Machine-learning estimates, not calculations

According to surrogate r2SCAN+rVV10, a cobalt(110) [Fm-3m]/titanium(III) oxide (11-20) [R-3c] junction has a W_sep of 2.75 J m-2.
At the surrogate r2SCAN+rVV10 level, Pbcn W2C(111) on Pm-3m MgPd(100) shows a W_sep of 3.79 J m-2.
According to surrogate r2SCAN+rVV10, a TiRu(111) [Pm-3m]/silicon(111) [Fd-3m] junction (remark: this method failed a lab check: work of separation) has a W_sep of 4.5 J m-2.
At the surrogate r2SCAN+rVV10 level, a lanthanum(111) [Fm-3m]/zirconium tritelluride (001) [P2_1/m] junction shows a W_sep of 2.02 J m-2.
At the surrogate r2SCAN+rVV10 level, a Hf2Te(100) [C2/m]/yttrium orthoaluminate (100) [Pnma] junction (remark: this method failed a lab check: work of separation) shows a W_sep of 1.5 J m-2.
At the surrogate r2SCAN+rVV10 level, I4/mmm In(101) on Pnma IrSi(101) shows a W_sep of 1.96 J m-2.
At the surrogate r2SCAN+rVV10 level, a zirconium tritelluride (10-1) [P2_1/m]/ThNiSn(110) [F-43m] junction (remark: this method failed a lab check: work of separation) shows a W_sep of 1.81 J m-2.
At the surrogate r2SCAN+rVV10 level, a LaPb3(110) [Pm-3m]/iron(II,III) oxide (110) [Fd-3m] junction shows a W_sep of 1.65 J m-2.
At the surrogate r2SCAN+rVV10 level, a Ca2ZnN2(001) [I4/mmm]/barium trisulfide (001) [P-42_1m] junction shows a W_sep of 0.5 J m-2.
According to surrogate r2SCAN+rVV10, an iron(110) [Im-3m]/cadmium diphosphide (010) [Pna2_1] junction (remark: this method failed a lab check: work of separation) has a W_sep of 2.17 J m-2.
At the surrogate r2SCAN+rVV10 level, an aluminum(110) [Fm-3m]/SrTl(110) [Pm-3m] junction shows a W_sep of 1.71 J m-2.
According to surrogate r2SCAN+rVV10, I4/mmm TiH2(101) on P63/mmc YSF(0001) (remark: this method failed a lab check: work of separation) has a W_sep of 0.65 J m-2.
According to surrogate r2SCAN+rVV10, a gallium phosphide (100) [F-43m]/bismuth oxyfluoride (001) [P4/nmm] junction has a W_sep of 0.68 J m-2.
At the surrogate r2SCAN+rVV10 level, an Y3Ge5(010) [Fdd2]/rhodium(100) [Fm-3m] junction shows a W_sep of 4.02 J m-2.
According to surrogate r2SCAN+rVV10, Cmcm ZrSi(001) on Ama2 Sr2SnS4(010) (remark: this method failed a lab check: work of separation) has a W_sep of 0.99 J m-2.
According to surrogate r2SCAN+rVV10, palladium(111) in contact with scheelite-type calcium molybdate (112) (remark: this method failed a lab check: a work of adhesion's change between two substrates) has a W_sep of 0.81 J m-2.